CsRbCa2P2 (P4mm) by ML-r²SCAN+rVV10 (remark: without LO-TO splitting) → highest zone-center phonon frequency 272 cm-1
Li5NpO6 (C2/m) by ML-PBEsol+U (remark: without LO-TO splitting) → highest zone-center phonon frequency 700 cm-1
Ag2AlGaS4 (P21) by ML-r²SCANh (remark: without LO-TO splitting) → highest zone-center phonon frequency 448 cm-1
Sc3Ga9S5N18 (Cm) by ML-r2SCAN meta-GGA (remark: without LO-TO splitting) → highest zone-center phonon frequency 1060 cm-1
AgCdGaS3 (Cm) by ML-r2SCAN meta-GGA (remark: without LO-TO splitting) → highest zone-center phonon frequency 368 cm-1
Rb2Ac3Rh3AuO11 (Pnma) by ML-r2SCAN meta-GGA (remark: without LO-TO splitting) → highest zone-center phonon frequency 650 cm-1
Sr5Zr3Ga5Co2Tc6 (Cmmm) by ML-r2SCAN meta-GGA (remark: without LO-TO splitting) → highest zone-center phonon frequency 303 cm-1
Ca3Pd4 (I-42m) by ML-r2SCAN meta-GGA (remark: without LO-TO splitting) → highest zone-center phonon frequency 218 cm-1